At the ML-r2SCAN+rVV10 shifted to the HSE06 gap level, CsLiScTeS5 [P3m1] shows a birefringence at long wavelengths of 0.3.